These calculated values have been blurred a little, so none is exact

Q: What does approximate HSE06 give for Sc on Al's site next to Si on Al's site in wurtzite AlN?
A: The complex binding energy for total charge +1 is 0.37 eV.

Task: estimate the approximate HSE06 result for F on O's site next to Y on Al's site in α-Al2O3.
Answer: binding energy evaluated at the valence band's top -0.29 eV

Task: estimate the approximate HSE06 result for a complex of N at an O site and a H_i interstitial in monoclinic HfO2.
Answer: energy released by the reaction N_O(+1) + H_i(+1) → N_O–H_i(+2) 0.69 eV

Q: What does approximate HSE06 give for the Zn-on-Ga substitution adjacent to a vacancy left by a missing O atom in InGaZnO4 (P2/m) (an ordered alloy)?
A: The binding energy of the pair in charge state +1 is 1.01 eV.

Q: What does approximate HSE06 give for substitutional Nb on the Zr site as a nearest neighbour of N at a site normally held by O in monoclinic ZrO2?
A: The binding energy (positive if they attract) (between neutral defects) is 2.99 eV.